compound  symmetry  functional  result
S1 Si1 Th1  #139  ML-r2SCAN meta-GGA  daylight through a 10 nm film 40.4 %
BaAuGe2  Cmcm  ML-r2SCAN+rVV10  wavelength (dip in reflectance) 482 nm